Estimates, from a fitted model

# ML-estimated thermal conductivity [W/(m K)]; ML-estimated formation enthalpy [eV/at.]; ML-estimated polycrystalline bulk modulus [GPa]
ZrCuN2 12.0 -0.94 179
Ga0.92Ti0.08Ag1.75Sb5.75Se11 0.56 -0.29 32.2
PTeBr9 0.51 -0.38 9.9
FeScSb 6.6 -0.64 90
InBi2S4F 0.79 -0.79 48.4
SmLiS2 2.14 -2.07 49.5
Nb4GeSe4 1.79 -0.84 88
Co2.1V0.9O4 3.41 -1.80 150
HfSe 6.5 -1.28 141
MoBr6 1.07 -0.53 11.3
OPrTa2 11.9 -1.29 146
Mg8Sn3Si 3.84 -0.26 44.9
NiCaSb 21.8 -0.73 67
NiTa2Se6 4.27 -0.72 45.1
Sc0.28Al0.72N [P63mc] 11.7 -1.71 168
SnI2O6Cl2 [P21] 1.25 -0.76 22.8
Tl3PO3 0.90 -1.41 26.3
Ho2Se3 1.98 -2.10 60
Be3P2 19.6 -0.49 98
Co12Sm2As7 [P63/m] 2.07 -0.49 147
Cd0.59Mn0.41Te 1.46 -0.50 36.7
V2Se11 2.29 -0.31 20.2
NbYb3O7 1.59 -3.53 154
Mg2Ge0.18Si0.82 4.19 -0.25 55
Co5LaSb3 3.62 -0.38 116
Ho2PrO4 2.74 -3.81 146
ordered Mg2Sn0.5Ge0.5 3.99 -0.33 48.2
Sc0.94Yb0.06BO3 15.4 -3.36 168
Cs0.8Rb0.2 17.3 -0.07 2.16
La3Ga5O12 4.62 -2.85 138
NiSr2O3 3.50 -2.44 111
AgKS 1.07 -0.79 32.6